Rough figures, taken from calculations and perturbed at random

[approximate HSE06] 3C-carborundum (F-43m), boron–vacancy defect pair (BC–VC): binding energy E_b for E_F = E_v + E_g/2 (energy released on pairing) = 1.13 eV
[approximate HSE06] monoclinic hafnium(IV) oxide (P21/c), sulfur–tin defect pair (SO–SnHf) (remark: a level of S_O–Sn_Hf may be missing): binding energy E_b for S_O[4+] + Sn_Hf[0] → (S_O–Sn_Hf)[4+] (energy released on pairing) = 0.37 eV
[approximate HSE06] wurtzite gallium mononitride (P63mc), phosphorus–fluorine defect pair (P_N–F_i) (remark: F_i can rearrange into a lower defect): binding energy E_b for neutral pair from neutral constituents (energy released on pairing) = -0.1 eV
[approximate HSE06] theta-aluminum(III) oxide (C2/m), gallium–gallium defect pair (GaAl–GaAl): binding energy E_b for Ga_Al[0] + Ga_Al[0] → (Ga_Al–Ga_Al)[0] (energy released on pairing) = 0.13 eV
[approximate HSE06] beta-Ga2O3 (C2/m), Si on Ga's site next to Ti on Ga's site: binding energy E_b for Si_Ga[+] + Ti_Ga[0] → (Si_Ga–Ti_Ga)[+] (energy released on pairing) = -0.15 eV
[approximate HSE06] wurtzite AlN (P63mc), Si on Al's site next to a vacancy of Al (remark: v_Al can rearrange into a lower defect): binding energy E_b for Si_Al[+] + V_Al[0] → (Si_Al–V_Al)[+] (energy released on pairing) = 0.33 eV